Approximate values: calculated results with some random noise added.

Density functional theory with approximate r²SCAN puts the Arrhenius activation energy for diffusion for vacancy-mediated cobalt diffusion on the silver sublattice in Ag (metallic silver) at about 1.57 eV.
The approximate r²SCAN functional places the ΔE_seg (deepest site) for the Re impurity in Ag at T = 500 K at 0.0 eV.
For reference, the approximate PBE0 binding energy (Al_Y (q = 0) + F_O (q = -1) -> (Al_Y-F_O) (q = -1), positive means attraction) for an aluminum–fluorine defect pair (Al_Y–F_O) in bixbyite yttrium sesquioxide is about 0.63 eV.
Entry for SiGe(110) [F4̄3m] covered by RuAs₂(010) [Pnnm]: approximate r2SCAN+rVV10 with HSE06 band edges conduction band lineup (film measured from the substrate) = -1.19 eV.
Density functional theory with approximate HSE puts the E_mig for 3D diffusion for Ga migration by the vacancy mechanism in Si (Fd-3m, diamond-cubic, on Si's site, paired with a vacancy of Si, charge 0, unpaired electrons: 1) at 1.24 eV.
Evaluating the segregation energy per defect for the solute-decorated Σ11(332) Rh GB (variant 2, int. C at site 1, int. H at site 2, sub. S at the loose site, sub. C at the tight site) with approximate r²SCAN gives about -0.29 eV.
Note on a substitutional silver impurity (Ag_Si) in Si (elemental silicon): E_CBM - E(0/-) with approximate HSE is about 0.44 eV.
In the case of a silicon–zinc defect pair (Si_Al–Zn_Al) in α-aluminum(III) oxide (#167), the binding energy (Si_Al (q = +1) + Zn_Al (q = -1) -> (Si_Al-Zn_Al) (q = 0), positive means attraction) from approximate PBE0 is 0.87 eV.
For interstitial H in α-SnO (P4/nmm) (remark: at or just beyond a band edge in HSE06), we find the approximate HSE E_CBM - E(+/-) to be about 0.25 eV.
Approximate HSE impurity energy difference (In₀.₅Ga₀.₅As bulk minus InP bulk) for Mn substituting for Ga or In at the In₀.₅Ga₀.₅As/InP(001) interface (1.43 × 10¹⁴ atoms per square centimeter): -0.16 eV.
Here the dopant segregation energy (interface minus Ge bulk) for substitutional N on Ge or Si sites at the Si₀.₅Ge₀.₅/Ge(001) interface (1.55 × 10¹⁴ atoms per square centimeter) (remark: another sort of site lies lower; the alloy is an ordered stand-in) is given by approximate HSE as -0.45 eV.
Applied to a nitrogen–vacancy defect pair (N_O–v_O) in polar orthorhombic hafnium(IV) oxide (#29) (remark: N_O–v_O(+5) may not be converged; a level of N_O–v_O may be missing), approximate HSE gives the metastable E_CBM - E(5+/4+) as about 4.41 eV.
When a calcium–zirconium defect pair (Ca_Al–Zr_Al) in corundum (aluminum(III) oxide) is treated with approximate HSE, the E_CBM - E(+/0) is 6.38 eV.
What does approximate HSE give for the E(7+/+) - E_VBM of N on O's site next to a vacancy of O in anatase TiO2 (I41/amd) (remark: N_O–v_O(+7) may not be converged; N_O–v_O(+1) is lower with its parts further apart; a level of N_O–v_O may be missing)? about 2.34 eV.
In this work, the segregation energy E_seg from the In₀.₅Al₀.₅As interior for the chlorine interstitial at the interface between In₀.₅Al₀.₅As and the In₀.₅Ga₀.₅As(001) substrate (1.44 × 10¹⁴ atoms per square centimeter) at the approximate HSE level is -0.03 eV.
Entry for a germanium–vacancy defect pair (Ge_Ga–v_N) in GaN (gallium mononitride): approximate HSE binding energy (Ge_Ga (q = +1) + v_N (q = 0) -> (Ge_Ga-v_N) (q = +1), positive means attraction) = about 0.77 eV.
